| Crystal | Space group | Case | Method | Remark | Result |
|---|---|---|---|---|---|
| NaTaO3 | Fd-3m | (110) surface | ML-r²SCAN | - | surface energy per unit area 1.25 J/m² |
| K$_{2}$CdTc$_{24}$Br$_{52}$ | P$\bar{1}$ | - | ML-G0W0 with spin-orbit coupling | - | estimated band gap 1.88 eV |
| (30$\bar{3}$2)-oriented TeRuGa surface | P$\bar{6}$2m | - | ML-r²SCAN | - | surface energy per unit area 0.70 J/m² |
| In$_{0.3125}$Ga$_{0.6875}$As–In$_{0.4375}$Al$_{0.375}$Ga$_{0.1875}$As heterointerface on a (001) InP substrate | - | - | ML-HSE06 + SOC | this method failed a lab check | conduction-band edge of the second layer above that of the first layer 0.35 eV |
| Tb$_{2}$NBr$_{3}$ | C2/m | neutral Br vacancy, Br-rich regime | ML-r²SCAN | - | formation energy 3.92 eV |
| Cs$_{4}$NiP$_{2}$S$_{8}$ | P$\bar{1}$ | Cs vacancy | ML-HSE06 | further charges may be stable | (0/-1) thermodynamic transition level above the valence band edge 0.56 eV |
| amorphous Si72Mo16Cu12 oxynitride with 35% N | - | - | ML-r2SCAN+rVV10 | a learned potential made the glass | Young's modulus (Y) 114 GPa |
| CoScF$_{5}$ | C2/c | - | ML-r2SCAN+U and HSE06 | - | static dielectric constant κ 8.3 |
| ZnCrO$_{4}$ | I$\bar{4}$ | P substituting for Cr | an ML model of the study of a defect (r2SCAN+rVV10, against HSE06's band edges, with one trapped carrier's self-interaction removed) | further charges may be stable | E$_{f}$(defect) at E$_{F}$ = (E$_{V}$ + E$_{C}$)/2 for the most favorable chemical potentials 1.37 eV |
| ZnGeN2 | Pna21 | (010) surface | ML-r²SCAN | - | ionization potential 6.01 eV |
| a-Dy$_{0.8}$Hf$_{0.2}$O$_{1.6}$ gate dielectric on 1L-MoTe$_{2}$ | - | - | ML-r2SCAN with hybrid band edges | a learned potential made the glass; this method failed a lab check; 4f levels left out | conduction band discontinuity (insulator relative to the semiconductor) 2.70 eV |
| aluminum (111)/tetragonal zirconia-structured zirconia (101) interface | - | - | ML-r2SCAN+rVV10 | this method failed a lab check | work of interfacial separation per unit area 1.11 J/m² |
| dicobalt silicide contact on silicon (111), with N segregation | - | - | ML-r2SCAN with HSE06 band edges | this method failed a lab check | n-type barrier height 0.58 eV |
| GdTiTaO$_{6}$ | P312 | - | ML-r2SCAN+U | without LO-TO splitting | maximum zone-center phonon frequency (no LO-TO splitting) 764 cm-1 |
| SrNiPdSn2 | I-4m2 | - | ML-r²SCAN | - | Drude plasma energy ħΩ_p 5.04 eV |
| AgTmTe2 | P-3m1, #164 | - | ML-r2SCAN+rVV10 | - | valence-band hole effective mass 0.318 m_e |
| ThNiHg | Cmcm | Hg and Ni on each other's sites, charge: 0 | ML-r²SCAN | - | ΔE for site exchange of a nearby atom pair 1.07 eV |
| tungsten trioxide (001)/neodymium diselenide (100) | - | - | ML-r2SCAN+rVV10 | this method failed a lab check | interface separation energy 0.79 J/m² |
| Ba$_{6}$Ge$_{12}$Ir$_{17}$Ru$_{10}$Pt$_{3}$ | R$\bar{3}$ | - | ML-r²SCAN | - | Drude plasma energy ħΩ_p 1.95 eV |
| (101)-oriented BiOS surface | I4/mmm | from the bulk band edges | ML-HSE06 | - | ionization potential 4.44 eV |
| NaSbO3/NaTa0.75Nb0.25O3 on SrTiO3(001) | - | - | an ML model of a dielectric-dependent hybrid + SOC | this method failed a lab check | conduction-band edge of the second layer above that of the first layer 1.26 eV |
| (110)-oriented Sr$_{2}$BN$_{2}$F surface | Pnma | from the bulk band edges | ML-r2SCAN+rVV10 | - | ionization potential 3.71 eV |
| crystalline Ir3Sr on amorphous ZrO2 with 7 O/nm² between them | - | - | ML-r²SCAN | a learned potential made the glass | ideal work of separation with unrelaxed surfaces 2.86 J/m² |
| lead (001)/strontium fluoride (110) interface | - | - | ML-r2SCAN+rVV10 | this method failed a lab check | work of interfacial separation per unit area 0.28 J/m² |
| RbBaNpO4 | I4mm | (110) surface, from the bulk band edges | ML-r2SCAN+U | - | ionization potential 3.79 eV |
| Ti$_{2}$Nb$_{7}$Si$_{2}$HgS$_{10}$ | P4mm | - | ML-r²SCAN | - | Drude plasma energy ħΩ_p 2.68 eV |
| (10$\bar{1}$)-oriented SrRe$_{3}$Bi$_{2}$ surface | C2/m | - | ML-r²SCAN | - | workfunction 3.56 eV |
| (013)-oriented SrPdCu surface | Imma | - | ML-r²SCAN | - | workfunction 2.72 eV |
| (211)-oriented FrEuSb surface | P4/nmm | - | ML-r2SCAN+rVV10 | - | ionization potential 1.84 eV |
| In$_{0.5}$Ga$_{0.5}$As$_{0.0625}$Sb$_{0.9375}$–In$_{0.375}$Al$_{0.625}$As$_{0.625}$Sb$_{0.375}$ heterointerface on a (001) GaSb substrate | - | - | ML-HSE06 + SOC | this method failed a lab check | valence-band edge of the first layer above that of the second layer 0.63 eV |
| amorphous yttrium-boron-carbon (6 at.% Y, 66 at.% B and 28 at.% C, 2.479 g/cc) | - | - | ML-r2SCAN+rVV10 | a learned potential made the glass | Young's modulus (Y) 315 GPa |
| AsSeF | Amm2 | Se-on-F antisite defect | ML-DD-RSH-CAM | further charges may be stable | (+1/0) thermodynamic transition level above the valence band edge 0.96 eV |